amorphous Te-Si-As (26 at.% Si and 8 at.% As, balance Te) by ML-r²SCAN+rVV10 (remark: a learned potential made the glass) → mass per unit volume 4.60 g/cm3
KSi$_{4}$As$_{5}$ (P2$_{1}$/m) by ML-DFT-HSE06 → predicted E$_{gap}$ 1.30 eV
CaO (001)/Mo (110) interface by ML-r²SCAN+rVV10 (remark: this method failed a lab check) → work of separation W$_{sep}$ 1.07 J m-2
melilite-type Ba$_{2}$MgGe$_{2}$O$_{7}$, germanium-site arsenic ($\mathrm{As_{Ge}}$), in the growth that favours it most by ML-r²SCAN with HSE06 band edges (remark: further charges may be stable) → defect formation enthalpy with the Fermi energy at midgap 0.27 eV